Output of a DFT surrogate (not calculations)

compound, method, specific interface energy γi [J m-2]
Mg deposited on AlN (0001̄), ML-DFT (r2SCAN), 1.32
NbPt₂ deposited on c-BN (110), ML-DFT (r2SCAN), 3.95
Os on SiGe(001), ML-DFT (r2SCAN), 1.31
MoB on BP(001), ML-DFT (r2SCAN), 2.05
TiCu on diamond(001), ML-DFT (r2SCAN), 2.46
ScPd₂Ga deposited on InP (110), ML-DFT (r2SCAN), 0.25
HfB₂ deposited on Cd₂SeTe (001), ML-DFT (r2SCAN), 1.42
CrSi deposited on diamond (111), ML-DFT (r2SCAN), 3.51
CuS deposited on BP (001), ML-DFT (r2SCAN), 0.65
Mg on GaP(001), ML-DFT (r2SCAN), -0.03
YAu on CdSe(0001), ML-DFT (r2SCAN), -1.26
ErPt₃ deposited on AlN (0001̄), ML-DFT (r2SCAN), 1.69